Estimated by a model fitted to DFT

estimated r²SCAN+rVV10 run on cubic ScPt3(111) deposited on tetragonal CuAu(001) finished: work of separation W_sep = 3.63 J/m2
estimated r²SCAN+rVV10 run on ZrC(110) covered by Pb(001) (remark: this method has passed no lab check, and failed one on pairs that react) finished: work of separation W_sep = 2.13 J/m2
estimated r²SCAN+rVV10 run on cubic Ta3Al2C(100) deposited on orthorhombic Ti3B4(001) finished: work of separation W_sep = 4.76 J/m2
estimated r²SCAN+rVV10 run on cubic LaRh2(111) deposited on hexagonal Ru(10-11) finished: work of separation W_sep = 3.66 J/m2